Machine-learning estimates, not calculations

One Al atom in place of a host Mo atom as a nearest neighbour of As on the S sublattice in 2H-MoS2 (P63/mmc) was studied in surrogate HSE06 (remark: shallow levels aren't counted), where its thermodynamic charge transition level (0/-1) from the valence band equals 0.22 eV.